The ML-estimated lowest direct gap associated with MoNa4Cl4 is 1.47 eV.
Importantly, the ML-estimated volume per atom of KZr2As3O12 is 15.8 Å^3.
Re: ML-estimated zero-frequency dielectric constant of MnCr2Te4
It's 15.1.
O5Pd6SbSc6 is characterized by a room-temperature ML-estimated Debye temperature Θ_D of 310 kelvin.